Output of a DFT surrogate for known or invented materials.

## ZnSb (100) (Pbca)/PrOCl (001) (P4/nmm)
ML-r2SCAN+rVV10 results
remark: this method failed a lab check
work of separation per unit area: 0.2 J m-2